Estimates from a network trained on simulations for real and hypothetical materials (not simulated directly):

film of cubic PtAs2(100) on orthorhombic Rh2S3(001), coincidence cell 2 | ML-r²SCAN+rVV10 with HSE06 band edges | barrier height for electrons going from Rh2S3 to PtAs2: -0.28 eV
Fd-3m C(100) on P-421m BaSe3(001) | ML-r²SCAN+rVV10 with HSE06 band edges | barrier height for electrons going from BaSe3 to C: 2.95 eV
film of cubic ScNiBi(110) on cubic BN(110) | ML-r²SCAN+rVV10 with HSE06 band edges | barrier height for electrons going from BN to ScNiBi: -2.61 eV
film of trigonal BaMg2Sb2(0001) on rhombohedral BaSnF6(11-20) | ML-r²SCAN+rVV10 with HSE06 band edges | barrier height for electrons going from BaSnF6 to BaMg2Sb2: 0.39 eV